Properties predicted by machine learning:

- trigonal YMgAu2In2 in P-3m1: ML-r²SCAN bulk elastic modulus 81 GPa
- Tl2Mg4Cd2Te7 in I-4m2: ML-r²SCAN bulk elastic modulus 30.6 GPa